Approximate values from a learned model (not first-principles results)

According to ML-DFT-LDA, LaTi8Ga2Se17 (Fm-3m) has a modulus of rigidity of 32.6 GPa.